Output of a DFT surrogate for known or invented materials (not simulated directly).

ML-r2SCAN+U run on AgVTeO5 (P21/c) finished: shear modulus = 20 GPa
ML-r2SCAN run on Ca3B2N4(31-1) slab (C2/m), from the bulk band edges finished: VBM depth below vacuum = 3.9 eV
ML-r2SCAN+rVV10 run on Na(C2H5N5)(CO3) (Pna2_1) finished: bulk modulus K = 25 GPa
ML-r2SCAN with HSE06's shift run on Si30.2Y6.6O48.6N14.5 glass (remark: a learned potential made the glass; this method failed a lab check) finished: predicted E_Tauc = 5.3 eV
ML-r2SCAN run on O3ScBa3 (Imma) finished: shear modulus = 26 GPa
ML-r2SCAN+rVV10 with HSE06 band edges run on R-3m Bi2GeTe4(0001) on I-42d CuInTe2(103) finished: VBM of Bi2GeTe4 relative to CuInTe2 = -0.4 eV
an ML model of a dielectric-dependent hybrid + SOC run on β-Ga1.5In0.5O3/β-Ga1.25Al0.75O3 grown on β-Al1.25Ga0.75O3(010) (remark: this method failed a lab check) finished: VBM of β-In0.5Ga1.5O3 relative to β-Al0.75Ga1.25O3 = 0.1 eV
ML-r2SCAN run on Pu2Sc6Ni9Ge5 (Immm) finished: enthalpy of formation = -0.7 eV atom⁻¹
ML-r2SCAN run on molybdenum-yttrium-boron glass (57 at.% Mo, 26 at.% Y and 17 at.% B) (remark: a learned potential made the glass; the modulus is about 15% above a fully relaxed glass's) finished: Young's modulus of elasticity = 98 GPa
ML-r2SCAN+rVV10 run on monolayer Bi2Te3 on TaN(100) finished: unrelaxed work of separation W_sep = 1.5 J/m²
ML-r2SCAN run on AuSb (P2_13), Sb and Au on each other's sites, charge: 0 finished: swap energy ΔE_swap for two nearby atoms = 1.2 eV
ML-HSE06 run on Ag2FeScSe4 (I-4), Ag on Sc's site (remark: further charges may be stable) finished: acceptor ionization energy (0/-1) = 0.4 eV
ML-r2SCAN with HSE06 band edges run on Mg2HfO4 (C2/m), point defect Mn_Hf, in the growth that favours it most (remark: further charges may be stable) finished: defect formation enthalpy with the Fermi energy at midgap = 1.3 eV
ML-r2SCAN run on SiO2/HfO2 (amorphous, oxide dipole layer with Al/Gd = 50/50) (remark: a learned potential made the glass; this method failed a lab check; the HfO2 is largely crystalline) finished: threshold-voltage change (ΔV_TH) = -0.21 V
ML-r2SCAN+rVV10 run on Al3Ag glass (remark: a learned potential made the glass) finished: formation energy per atom = 0.0 eV atom⁻¹
ML-r2SCAN run on Cu2Hf2O5(311) slab (C2/m), from the bulk band edges finished: VBM depth below vacuum = 5.1 eV
ML-r2SCAN run on Ba3Ca3Mg4Ge8Pt4 (P-42m) finished: room-temperature resistivity = 43 micro-ohm cm
ML-r2SCAN with HSE06 band edges run on Ga5P3Se3 (Pmm2), Mn on Ga's site (remark: further charges may be stable) finished: acceptor ionization energy (0/-1) = 0.4 eV
ML-r2SCAN+rVV10 run on Pb4MgSe5 (R-3m) finished: predicted bandgap = 0.6 eV
ML-r2SCAN with HSE06 band edges run on Rh3Te2 on InP(110) (remark: this method failed a lab check) finished: Schottky barrier Φ_n = 0.4 eV
ML-r2SCAN run on MoSi2 on H-terminated diamond(110) finished: interface energy per unit area = 1.4 J/m²
ML-r2SCAN run on CrFe4P6 (P-42c) finished: shear modulus = 131 GPa
ML-HSE06 + SOC run on In0.4375Al0.1875Ga0.375P/Al0.75Ga0.25As0.75Sb0.25 grown on GaAs(001) (remark: this method failed a lab check) finished: CBM of Al0.75Ga0.25As0.75Sb0.25 relative to In0.4375Al0.1875Ga0.375P = -0.1 eV
ML-r2SCAN run on VCr2AlC2 (P6_3/mmc), Cr and V on each other's sites, charge: 0 finished: swap energy ΔE_swap for two nearby atoms = 0.8 eV
ML-r2SCAN+rVV10 run on monolayer SnO on Pd(110) finished: unrelaxed work of separation W_sep = 2.6 J/m²
ML-HSE06 run on Ag2SnTeSe2 (Cmc2_1), point defect H_i (remark: further charges may be stable) finished: E(+1/0) - E_VBM = 0.6 eV
ML-r2SCAN+rVV10 run on Al/Zr-doped B2O3 glass (12 cation % Al and 7 cation % Zr) (remark: a learned potential made the glass) finished: formation energy per atom = -2.7 eV atom⁻¹
ML-r2SCAN+D3 run on bismuth-germanium-silicon glass (81 at.% Bi, 7 at.% Ge and 12 at.% Si) (remark: a learned potential made the glass) finished: formation energy per atom = -0.2 eV atom⁻¹
ML-PBE0 run on BaBrF5 (P-1) finished: static k value = 8
ML-r2SCAN+rVV10 with HSE06 band edges run on ThIr5(0001)/AlPO4(10-10) interface, lattice match 2 (remark: this method failed a lab check) finished: Schottky barrier Φ_n = 1.3 eV
ML-r2SCAN run on NaBa2B5O10 (P21/m) (remark: without LO-TO splitting) finished: maximum zone-center phonon frequency (no LO-TO splitting) = 1483 cm^-1
ML-HSE06 + SOC run on GaP0.4375As0.5625/AlP0.4375As0.5625 grown on GaAs(001) (remark: this method failed a lab check) finished: VBM of GaAs0.5625P0.4375 relative to AlAs0.5625P0.4375 = 0.6 eV